| Formula | Space group | Method | Imaginary permittivity ε″ at 633 nm |
|---|---|---|---|
| RuFeMgGe | Im3̄ | ML-DFT-r2SCAN | 20.6 |
| Al3Si | P21/m | ML-DFT-r2SCAN | 34.6 |